Estimated by a model fitted to DFT

LiF(100) [Fm-3m] on a Rb2TeCl6(100) [Fm-3m] substrate by estimated r2SCAN+rVV10 => W_sep 0.14 J/m²
Li(110) on top of BeO(10−10) by estimated r2SCAN+rVV10 (remark: this method failed a lab check: a work of adhesion's change between two substrates) => W_sep 0.65 J/m²
CaIn2P2(10-10) [P63/mmc] on a Ba3V2O8(01-12) [R-3m] substrate by estimated r2SCAN+rVV10 => W_sep 0.51 J/m²
AlB2(0001) [P6/mmm] on a Nb3Au(110) [Pm-3n] substrate by estimated r2SCAN+rVV10 => W_sep 4.87 J/m²
Pm-3m YPd3(100) on I4/mcm Ta2Si(101) by estimated r2SCAN+rVV10 => W_sep 4.09 J/m²
Zr(0001) [P63/mmc] on a Ti2C(110) [Fd-3m] substrate by estimated r2SCAN+rVV10 => W_sep 4.35 J/m²
P6/mmm ThNi2(10-10) on I41/amd CaCrO4(100) by estimated r2SCAN+rVV10 (remark: this method failed a lab check: work of separation) => W_sep 2.66 J/m²
Ag(001) on ReO3(110) (rhenium trioxide structure) by estimated r2SCAN+rVV10 (remark: this method has passed no lab check, and failed one on pairs that react) => W_sep 0.77 J/m²
Nb2AlC(0001) [P63/mmc] on a LiC(112) [Immm] substrate by estimated r2SCAN+rVV10 (remark: this method failed a lab check: work of separation) => W_sep 2.86 J/m²
ErAs(100) [Fm-3m] on a ScPt3(111) [Pm-3m] substrate by estimated r2SCAN+rVV10 => W_sep 2.46 J/m²
Cd(0001) [P63/mmc] on a Co(100) [Fm-3m] substrate by estimated r2SCAN+rVV10 => W_sep 2.39 J/m²
Fm-3m TiN(100) on Pnma GdAlO3(001) by estimated r2SCAN+rVV10 (remark: this method failed a lab check: work of separation) => W_sep 1.51 J/m²